| Formula | Theory | Remark | Result |
|---|---|---|---|
| glassy Sr17.8Si15Al4.5Y3.2O59.4 | ML-DFT-r2SCAN | a learned potential made the glass | estimated band gap E_g including band-tail states 4.2 eV |
| glassy Sr20.6Si17.7Mg2.9O58.8 | ML-DFT-HSE06 | a learned potential made the glass | estimated band gap E_g including band-tail states 5.2 eV |
| glassy germanium-arsenic-selenium (24 at.% Ge, 35 at.% As and 41 at.% Se) | ML-DFT-HSE06 | a learned potential made the glass | estimated gap without tail states 1.9 eV |
| glassy Ge25.4Hf10.9O45.9N17.8 | ML-DFT-HSE06 | a learned potential made the glass | estimated band gap E_g including band-tail states 3.7 eV |
| amorphous Si76La13Sc11 oxynitride with 34% N | ML-DFT-r2SCAN | a learned potential made the glass | estimated band gap E_g including band-tail states 3.3 eV |
| amorphous As17S59Te24 | ML-r²SCAN+D3 | a learned potential made the glass | estimated gap without tail states 1.4 eV |
| glassy Al28Si10.3Ti1.6Sc1.2O41.2N17.7 | ML-DFT-r2SCAN | a learned potential made the glass | estimated band gap E_g including band-tail states 2.6 eV |
| glassy Si23.9Sc6Al5.3O64.8 | ML-DFT-HSE06 | a learned potential made the glass | estimated band gap E_g including band-tail states 5.7 eV |
| amorphous Ge38Sb11Se51 | ML-r²SCAN+D3 | a learned potential made the glass | estimated gap without tail states 1.4 eV |
| amorphous Ge32S11Se57 | ML-r²SCAN+D3 | a learned potential made the glass | estimated gap without tail states 1.7 eV |
| glassy gallium-arsenic-sulfur (19 at.% Ga, 37 at.% As and 44 at.% S) | ML-r²SCAN+D3 | a learned potential made the glass | estimated gap without tail states 1.7 eV |
| glassy germanium-antimony-selenium (3 at.% Ge, 19 at.% Sb and 78 at.% Se) | ML-DFT-HSE06 | a learned potential made the glass | estimated gap without tail states 1.6 eV |
| glassy Y21.2Al18.8O60 | ML-DFT-HSE06 | a learned potential made the glass | estimated band gap E_g including band-tail states 5.1 eV |
| a-Si$_{0.46}$Y$_{0.44}$Mg$_{0.1}$O$_{1.68}$ | ML-DFT-r2SCAN | a learned potential made the glass | estimated band gap E_g including band-tail states 4.6 eV |
| amorphous Sb35Si7Te58 | ML-r²SCAN+D3 | a learned potential made the glass | estimated gap without tail states 1.1 eV |
| amorphous As20Ge20Se60 | ML-DFT-HSE06 | a learned potential made the glass | estimated gap without tail states 2.2 eV |